formula; symmetry; theory; energy of formation [eV/atom]
Sc6Al6Co10IrPt; Cmmm; ML-r²SCAN; -0.57
Tb2GaIr3Au; R-3m; ML-r²SCAN; -0.80
LuNb3O6; P-62m; ML-r²SCAN; -2.97
LiZn2Ge; Fm-3m; ML-r²SCAN; -0.02
Y2Mn5Al3; P312; ML-r²SCAN; -0.25
Ga2As2HI; R3m; ML-HSE06+D3; -0.30
Ag15Nb2V3S20; P-42m; ML-HSE06+D3; -0.50
Sr3Au8Bi; R3m; ML-r²SCAN; -0.57
TiRhIr2; P4/mmm; ML-r²SCAN; -0.74
Fr2Ti3S8; C2/m; ML-r²SCAN; -1.43
Ba3Sn2N2; P2_1/m; ML-r2SCAN+rVV10; -0.73
MgTlInSiP4; I-42m; ML-r2SCAN+rVV10; -0.30